{"compound": "molybdenum", "space_group": "P4₁32", "system": "dilute Ru solute", "method": "ML-r2SCAN", "heat of solution from its element [eV]": 0.05}